Learned estimates of DFT results for known or invented materials:

Task: estimate the ML-DFT-r2SCAN result for orthorhombic Ti13Al2PdC4N4 [#55].
Answer: optical dielectric constant (imaginary part, 633 nm) 18.3

Task: estimate the ML-DFT-r2SCAN result for monoclinic Cr3Ga4TeC2S5 [#4].
Answer: optical dielectric constant (imaginary part, 633 nm) 4.9

Task: estimate the ML-DFT-r2SCAN result for tetragonal EuNi2Ge2 [#123].
Answer: optical dielectric constant (imaginary part, 633 nm) 10.1

Q: What does ML-DFT-r2SCAN give for cubic AlGaFe4Ru2 [#225]?
A: The optical dielectric constant (imaginary part, 633 nm) is 26.8.